Estimates for ideal, clean interfaces

crystal	theory	remark	W$_{sep}$ [J/m^2]
ScAs(100)/Ba$_3$TiS$_5$(001) junction	estimated r2SCAN+rVV10	this method failed a lab check: work of separation	0.66
R-3 CaSnO3(0001) on I4/mmm SnF4(001)	estimated r2SCAN+rVV10	-	0.37
Ta$_3$B$_2$(100)/TaON(11$\bar{1}$) junction	estimated r2SCAN+rVV10	this method failed a lab check: work of separation	3.58
TiAl(110)/Sb$_2$Se$_3$(101) junction	estimated r2SCAN+rVV10	this method failed a lab check: work of separation	1.63
trigonal La$_2$O$_3$(0001)/K$_3$P(10$\bar{1}$0) junction	estimated r2SCAN+rVV10	-	0.3
P-3m1 Sm2O2S(01-11) on P212121 GeF2(100)	estimated r2SCAN+rVV10	-	0.75
Ag(111) on Y2SiO5(001) (X2 oxyorthosilicate structure)	estimated r2SCAN+rVV10	this method failed a lab check: a work of adhesion's change between two substrates	0.74
Ti$_6$O(0001)/SrO(100) junction	estimated r2SCAN+rVV10	this method failed a lab check: work of separation	1.28
Pd$_{20}$Te$_7$(11$\bar{2}$0)/FeB(001) junction	estimated r2SCAN+rVV10	-	2.55
Cmcm SnSe(010) on Pmna PdP2O6(010)	estimated r2SCAN+rVV10	-	0.52
TaSi$_2$(10$\bar{1}$1)/Co$_2$B(101) junction	estimated r2SCAN+rVV10	-	4.1
Ir$_3$Si(001)/ScB$_2$(11$\bar{2}$0) junction	estimated r2SCAN+rVV10	-	5.27
LaRh(010)/InBO$_3$(10$\bar{1}$4) junction	estimated r2SCAN+rVV10	this method failed a lab check: work of separation	1.47
YPt$_2$(111)/Sc$_2$O$_2$S(0001) junction	estimated r2SCAN+rVV10	this method failed a lab check: work of separation	1.17
Cmcm YSi(111) on I4/mcm Ta2B(101)	estimated r2SCAN+rVV10	-	3.36
SrBr$_2$(001)/Bi$_2$S$_3$(100) junction	estimated r2SCAN+rVV10	-	0.43
Pnma PtGe(101) on R-3m Bi4Se3(0001)	estimated r2SCAN+rVV10	-	1
ScPt$_3$(100)/V$_3$Si(110) junction	estimated r2SCAN+rVV10	-	4.99
HoMg(100)/Ti(0001) junction	estimated r2SCAN+rVV10	-	2.91
P63/mmc La(0001) on C2/m Lu2Si2O7(110)	estimated r2SCAN+rVV10	this method failed a lab check: work of separation	1.2
Ca$_2$Si(001)/SbI$_3$(10$\bar{1}$1) junction	estimated r2SCAN+rVV10	-	1.3
YGe$_3$(021)/DyCl$_3$(001) junction	estimated r2SCAN+rVV10	this method failed a lab check: work of separation	0.46
Ni$_3$N(11$\bar{2}$1)/TaRu(101) junction	estimated r2SCAN+rVV10	-	4.75
BaNb$_4$O$_6$(100)/KZnF$_3$(100) junction	estimated r2SCAN+rVV10	this method failed a lab check: work of separation	2.13